Surrogate-model predictions

ML-r2SCAN+rVV10 predicts that Co(0001) on SrMoO4(001) (scheelite structure) (remark: this method failed a lab check: a work of adhesion's change between two substrates) has an ideal work of separation (W<sub>sep</sub>) of 0.97 J m⁻².
ML-r2SCAN+rVV10 gives Cd (0001) on top of N-terminated tungsten carbide-type TaN (10−12) (remark: this method has passed no lab check, and failed one on pairs that react) an ideal work of separation (W<sub>sep</sub>) of 1 J m⁻².
ML-r2SCAN+rVV10 gives a Cu<sub>2</sub>HgGeS<sub>4</sub> (110)/Rb<sub>2</sub>S (110) junction a separation work of 0.81 J m⁻².
ML-r2SCAN+rVV10 predicts that P63/mmc Ta4AlC3(0001) on R-3c InBO3(10-11) (remark: this method failed a lab check: work of separation) has a separation work of 2.4 J m⁻².
ML-r2SCAN+rVV10 predicts that an Ir (110)/rhombohedral InSe (0001) junction (remark: this method failed a lab check: work of separation) has a separation work of 1.46 J m⁻².
ML-r2SCAN+rVV10 gives a hexagonal Co (10-10)/trigonal SiO<sub>2</sub> (10-11) junction (remark: this method failed a lab check: work of separation) a separation work of 2.15 J m⁻².
ML-r2SCAN+rVV10 predicts that an In (101)/Ra (100) junction has a separation work of 1.43 J m⁻².
ML-r2SCAN+rVV10 gives Pnma TiB(101) on I4/mmm TiAl3(101) a separation work of 3.97 J m⁻².